Machine-learning estimates, not calculations

According to ML-estimated r2SCAN+rVV10, a cubic ZrRh$_{3}$(111)/rhombohedral Pt$_{2}$Te$_{3}$(0001) stack has a work of separation of 2.01 J/m².
At the ML-estimated r2SCAN+rVV10 level, P-6m2 WN(10-10) on Pm-3m KTaO3(100) (remark: this method failed a lab check: work of separation) shows a work of separation of 0.67 J/m².
At the ML-estimated r2SCAN+rVV10 level, an orthorhombic Ca$_{3}$VN$_{3}$(100)/cubic RbI(100) stack shows a work of separation of 0.34 J/m².
At the ML-estimated r2SCAN+rVV10 level, a cubic Ca(100)/orthorhombic YGe$_{3}$(021) stack shows a work of separation of 2.05 J/m².
At the ML-estimated r2SCAN+rVV10 level, a cubic HoTl(111)/orthorhombic BaAg$_{2}$(011) stack shows a work of separation of 1.37 J/m².
According to ML-estimated r2SCAN+rVV10, a hexagonal Sc$_{5}$Si$_{3}$(0001)/bct In(101) stack has a work of separation of 2.05 J/m².
At the ML-estimated r2SCAN+rVV10 level, Hf(0001) on MnP-structured NiSi(111) (remark: this method has passed no lab check, and failed one on pairs that react) shows a work of separation of 4.32 J/m².
At the ML-estimated r2SCAN+rVV10 level, Pnma Ru2Si(010) on F-43m GaP(110) (remark: this method failed a lab check: work of separation) shows a work of separation of 2.79 J/m².